Predictions of a model fitted to DFT for known or invented materials (not calculations):

In₅Mg₆Sb [Immm, #71]
functional: ML-DFT-r2SCAN
lowest plasma frequency: 6.86 eV

PdYSr₃ [C2/m, #12]
functional: ML-DFT-r2SCAN
lowest plasma frequency: 1.48 eV

Fe11Ni4Ag9 [Cmmm]
functional: ML-DFT-r2SCAN
lowest plasma frequency: 4.64 eV

PtRu₂Te₆ [C2/m, #12]
functional: ML-r2SCAN+rVV10
lowest plasma frequency: 1.25 eV

Bi₁₀C₃Te₃ [P6̄2m, #189]
functional: ML-DFT-r2SCAN
lowest plasma frequency: 0.85 eV

WSb₂F [P3̄, #147]
functional: ML-r2SCAN+rVV10
lowest plasma frequency: 0.76 eV

AuPd₃La₂Sb₄ [P4̄m2, #115]
functional: ML-DFT-r2SCAN
lowest plasma frequency: 2.63 eV

Cr₃Ca₃Ba [R3̄m, #166]
functional: ML-DFT-r2SCAN
lowest plasma frequency: 1.04 eV

V5B8Mo2 [C2/m]
functional: ML-DFT-r2SCAN
lowest plasma frequency: 3.83 eV

Zr₂MgC₃ [I4mm, #107]
functional: ML-DFT-r2SCAN
lowest plasma frequency: 2.56 eV

Er2Mg6Zn6P7 [P-6]
functional: ML-DFT-r2SCAN
lowest plasma frequency: 0.67 eV

Rh₂Ni₆Al₄YCa₃ [Pm, #6]
functional: ML-DFT-r2SCAN
lowest plasma frequency: 2.59 eV

Pd₄ScMn [Cmmm, #65]
functional: ML-DFT-r2SCAN
lowest plasma frequency: 3.93 eV

Y₃TiGa₁₂B₉W₃ [I4mm, #107]
functional: ML-DFT-r2SCAN
lowest plasma frequency: 1.47 eV

Sb3Al2Pb4 [C2/m]
functional: ML-DFT-r2SCAN
lowest plasma frequency: 2.23 eV

In₂Y₄O [I4/mmm, #139]
functional: ML-DFT-r2SCAN
lowest plasma frequency: 1.25 eV

Ir₃Mg₃Nb₂Y₄ [R32, #155]
functional: ML-DFT-r2SCAN
lowest plasma frequency: 1.93 eV

MnAlO₄ [P2₁/c, #14]
functional: ML-DFT-r2SCAN
lowest plasma frequency: 0.91 eV

Sr₇SiSn₉Au₆ [Fmmm, #69]
functional: ML-DFT-r2SCAN
lowest plasma frequency: 1.99 eV

CoMnAl2 [P4/mmm]
functional: ML-DFT-r2SCAN
lowest plasma frequency: 4.04 eV

Sc2Ni4RuSn3 [P-3m1]
functional: ML-DFT-r2SCAN
lowest plasma frequency: 2.43 eV

NiCrV [P4/nmm, #129]
functional: ML-DFT-r2SCAN
lowest plasma frequency: 1.67 eV

Ga₄Nb₄Zr₃Na₃N₁₄ [I4/mmm, #139]
functional: ML-DFT-r2SCAN
lowest plasma frequency: 0.45 eV

Er₂Pu₈In₆SiIr₅ [P2₁, #4]
functional: ML-DFT-r2SCAN
lowest plasma frequency: 0.87 eV

Mo₄V₅Hf [P4/mmm, #123]
functional: ML-DFT-r2SCAN
lowest plasma frequency: 3.33 eV

AlAu₄Ti₃ [Cmme, #67]
functional: ML-DFT-r2SCAN
lowest plasma frequency: 2.90 eV

Ta₂Ti₄N₅ [C2/m, #12]
functional: ML-DFT-r2SCAN
lowest plasma frequency: 3.34 eV

Ti₆TaGe [R3̄m, #166]
functional: ML-DFT-r2SCAN
lowest plasma frequency: 2.06 eV

RhPtV₃Mg₄La [R3m, #160]
functional: ML-DFT-r2SCAN
lowest plasma frequency: 1.43 eV

SrNi5As3 [Cmcm]
functional: ML-DFT-r2SCAN
lowest plasma frequency: 2.05 eV

AuAs₄S₇ [P3̄m1, #164]
functional: ML-r2SCAN+rVV10
lowest plasma frequency: 0.63 eV

BeTi₃B₅ [Imma, #74]
functional: ML-DFT-r2SCAN
lowest plasma frequency: 3.60 eV